These calculated values have been blurred a little, so none is exact

- 4H-SiC, chlorine at a carbon site next to magnesium substituting for silicon: approximate HSE06 pair binding energy for a Fermi level at mid-gap 3.48 eV
- α-quartz SiO2, B on Si's site next to a vacancy of O: approximate HSE06 association energy for B_Si(-1) + v_O(+2) → B_Si–v_O(+1) 4.89 eV
- α-Al2O3, nearest-neighbour pair of a vacancy left by a missing Al atom and a single Ca atom replacing Al: approximate HSE06 (remark: Ca_Al–v_Al can rearrange into a lower defect; v_Al can rearrange into a lower defect) association energy for Ca_Al(-1) + v_Al(-2) → Ca_Al–v_Al(-3) -0.23 eV
- polar orthorhombic HfO2, V_O-V_O pair: approximate HSE06 stabilization energy of the pair in v_O(-2) + v_O(-2) → v_O–v_O(-4) 0.22 eV
- wurtzite ZnO, interstitial H atom and an empty Zn lattice site side by side: approximate HSE06 binding energy, neutral complex from neutral partners 3.86 eV
- wurtzite GaN (P63mc), Sc occupying one Ga site next to As on the N sublattice: approximate HSE06 charge-neutral pair binding energy -0.24 eV